Surrogate-model predictions (not simulated directly):

The (101) facet of ZnBiLaO4 (P21/m) (from the bulk band edges) was studied in ML-r2SCAN+rVV10, where its ionization energy equals 5.3 eV.

The (011) facet of SbCrO4 (P-1) (from the bulk band edges) was studied in ML-HSE06, where its ionization energy equals 7.9 eV.

Within ML-HSE06, the (100) facet of PtB2S4O16 (P-1) (from the bulk band edges) is found to have an ionization energy of 8.6 eV.

Within ML-HSE06, the (101) surface of BaMgPF (P4/nmm) (from the bulk band edges) is found to have an ionization energy of 4.2 eV.

Within ML-r2SCAN+rVV10, the (101) facet of Bi2OSe2 (P4/nmm) (from the bulk band edges) is found to have an ionization energy of 5.2 eV.

Within ML-HSE06, the (10-1) facet of BaSnAs2O8 (C2/m) (from the bulk band edges) is found to have an ionization energy of 9.0 eV.

Within ML-HSE06, the (110) surface of MgPdNb2O6 (Cmmm) (from the bulk band edges) is found to have an ionization energy of 5.2 eV.

The (100) facet of Ti2Ca3Si3O12 (Ia-3d) (from the bulk band edges) was studied in ML-r2SCAN+U, where its ionization energy equals 4.1 eV.

Within ML-r2SCAN, the (10-1) facet of WCrO4 (C2/m) (from the bulk band edges) is found to have an ionization energy of 6.0 eV.

The (111) facet of potassium hexabromotitanate (Fm-3m) (from the bulk band edges) was studied in ML-r2SCAN+rVV10, where its ionization energy equals 6.5 eV.

Within ML-r2SCAN, the (10-10) facet of SnBaSi3O9 (P-6c2) (from the bulk band edges) is found to have an ionization energy of 7.7 eV.

The (010) facet of RhLiK3O4 (C2/c) (from the bulk band edges) was studied in ML-r2SCAN, where its ionization energy equals 3.0 eV.

Within ML-HSE06, the (-111) surface of K3Sc2US6 (P1) (from the bulk band edges) is found to have an ionization energy of 3.1 eV.

The (001) facet of Bi8Se3S9 (P-1) (from the bulk band edges) was studied in ML-HSE06, where its ionization energy equals 5.9 eV.

Within ML-HSE06, the (010) facet of InMgLiSe3 (Cm) (from the bulk band edges) is found to have an ionization energy of 6.5 eV.

Within ML-HSE06, the (001) surface of CaMgGe2O6 (C2/c) (from the bulk band edges) is found to have an ionization energy of 7.7 eV.

Within ML-HSE06, the (10-1) facet of UCu2Na2S4 (C2/m) (from the bulk band edges) is found to have an ionization energy of 5.0 eV.

The (100) facet of C7H7NO4S (P21/c) (from the bulk band edges) was studied in ML-r2SCAN, where its ionization energy equals 6.0 eV.

The (010) facet of C16H12Br2O5Pb (C2/c) (from the bulk band edges) was studied in ML-r2SCAN+rVV10, where its ionization energy equals 5.8 eV.

Within ML-HSE06, the (210) facet of HfAg3TlS4 (P-43m) (from the bulk band edges) is found to have an ionization energy of 5.9 eV.

The (10-14) facet of RhTlK2Cl6 (R-3) (from the bulk band edges) was studied in ML-r2SCAN+rVV10, where its ionization energy equals 6.2 eV.

The (010) facet of PSe (P21/c) (from the bulk band edges) was studied in ML-HSE06, where its ionization energy equals 6.1 eV.

The (101) facet of LaAsSe4 (I41/a) (from the bulk band edges) was studied in ML-HSE06, where its ionization energy equals 5.6 eV.

The (001) facet of zinc diselenite (Pbcn) (from the bulk band edges) was studied in ML-r2SCAN, where its ionization energy equals 6.1 eV.

Within ML-HSE06, the (011) facet of Ni2Gd2O5 (C2/c) (from the bulk band edges) is found to have an ionization energy of 5.9 eV.

Within ML-HSE06, the (0001) facet of ZrLaSbO6 (P-31c) (from the bulk band edges) is found to have an ionization energy of 6.2 eV.

The (111) facet of Cr2CaSe4 (Fd-3m) (from the bulk band edges) was studied in ML-HSE06, where its ionization energy equals 4.9 eV.

Within ML-r2SCAN+rVV10, the (1-11) facet of C12H38B4N2O6 (P-1) (from the bulk band edges) is found to have an ionization energy of 6.5 eV.

Within ML-r2SCAN+rVV10, the (0001) facet of Nd2TeSe2 (P-3m1) (from the bulk band edges) (remark: 4f levels left out) is found to have an ionization energy of 6.0 eV.

The (100) surface of Li2UTe2O10 (C2/m) (from the bulk band edges) was studied in ML-HSE06, where its ionization energy equals 8.3 eV.

The (011) facet of HgBa2F6 (P21/c) (from the bulk band edges) was studied in ML-HSE06, where its ionization energy equals 7.8 eV.

The (110) facet of ZnBaS2 (Cm) (from the bulk band edges) was studied in ML-r2SCAN, where its ionization energy equals 4.8 eV.